Q: What does ML-r2SCAN give for La2 N1 Na1 S2 (P-3m1, #164)?
A: The high-frequency dielectric constant is 5.95.

Task: estimate the ML-r2SCAN+rVV10 result for melt-quenched amorphous Si0.65Al0.19B0.16O1.515N0.207 (remark: a learned potential made the glass).
Answer: formation energy per atom -2.66 eV/atom

Q: What does ML-r2SCAN give for N3 O1 Sr4 (Pm-3m, #221)?
A: The plasma energy ħω_p is 1.94 eV.

Task: estimate the ML-r2SCAN+rVV10 result for amorphous W50Zr20Ga16Lu14 oxide (remark: a learned potential made the glass).
Answer: tensile modulus 55 GPa